Rough figures, taken from calculations and perturbed at random

* rutile SnO2, Al on Sn's site next to Zn on Sn's site: approximate HSE06 complex binding energy for total charge -3 -0.66 eV
* zinc-blende GaAs [F-43m], Be_Ga-Zn_Ga pair: approximate HSE06 equilibrium binding energy at the valence band's top -0.72 eV
* crystalline InGaZnO4, with Ga and Zn ordered in rows, Li_Zn-Li_Zn pair: approximate HSE06 association energy for Li_Zn(-1) + Li_Zn(-1) → Li_Zn–Li_Zn(-2) -0.62 eV
* monoclinic ZrO2, Cl_O-Y_Zr complex: approximate HSE06 (remark: the host may rearrange around Cl_O–Y_Zr(+2); the host may rearrange around Cl_O(+3)) pair binding energy (Cl_O(+3) + Y_Zr(-1) → Cl_O–Y_Zr(+2)) 0.88 eV
* monoclinic HfO2, single F interstitial as a nearest neighbour of La substituting for Hf: approximate HSE06 (remark: F_i can rearrange into a lower defect) binding energy (positive if they attract) (La_Hf(-1) + F_i(-1) → La_Hf–F_i(-2)) 0.82 eV
* BN [F-43m], nearest-neighbor pair of the N vacancy and a Mg_B substitution: approximate HSE06 (remark: v_N can rearrange into a lower defect) binding energy of the pair in charge state +1 4.2 eV
* 3C-SiC, Al at a site normally held by Si with substitutional P on the Si site as its nearest neighbour: approximate HSE06 binding energy (positive if they attract) (Fermi level at the conduction band's bottom) 0.54 eV
* θ-Al2O3, fluorine atom occupying an oxygen site next to fluorine on the oxygen site: approximate HSE06 binding energy (positive if they attract) (F_O(-1) + F_O(0) → F_O–F_O(-1)) 1.15 eV